Crystal & Space group & Method & Result \\
\hline
AsCaHO3 & R-3 & ML-r2SCAN & predicted derivative of the smallest direct gap with respect to ln V -0.05 eV \\
Bi2Cs3NaNp2S9 & C2/m & ML-r²SCAN+rVV10 & predicted band gap with SOC 1.02 eV \\
Ba4Ga8Ir4La3Y & P4/mmm & ML-r2SCAN & average sound velocity 2.14 km/s \\
Ag2P4O11 & P4/mbm & ML-r2SCAN & theoretical density 3.85 g/cc \\
AlO(OH) & P21/m & ML-HSE06+D3 & volume per atom 7.63 Å^3/atom \\
P2Rb3S8Sm & P21 & ML-r²SCAN+rVV10 & electron density-of-states effective mass 1.23 m_e \\
Ba4CuSi3Sr16 & I4mm & ML-r2SCAN & K 14 GPa \\
Bi3Cu2O7 & P21 & ML-r²SCAN+U & second-order elastic constant C13 56 GPa \\
Pd2ScSr & R32 & ML-r2SCAN & atomization energy per atom 4.18 eV/atom \\
Si4Zr & I4/m & ML-r2SCAN & imaginary part of the dielectric constant due to interband transitions at 1.25 eV 31.0 \\
GaHf4Zn5 & P4/mmm & ML-r2SCAN & predicted band gap with SOC 0.00 eV \\
Ga2Mn2Ti & C2/m & ML-r2SCAN & A^U 1.87 \\